Estimates, from a fitted model

For each compound: ML-estimated Vickers hardness H_V [GPa]; ML-estimated melting point [kelvin]; ML-estimated shear modulus [GPa]; ML-estimated Young's modulus [GPa]
Ir0.93Pt0.03Cu0.01Se1.98S0.04Bi0.008Sb0.002 (P-3m1, trigonal) | 2.84 1418 33.2 84
Si6Yb (Cmcm, orthorhombic) | 7.3 1232 56 138
Ni15MnAlZr3Y | 6.3 1533 72 192
KErP2S6 | 2.18 1090 13.4 34.0
Ti0.54V0.46C (Fm-3m) | 34.0 2950 202 480
Pt6Ca | 3.38 1995 81 214
GeS2O3 | 2.48 555 12.9 31.0
Zr2Sr8Se13 | 2.42 1680 24.0 60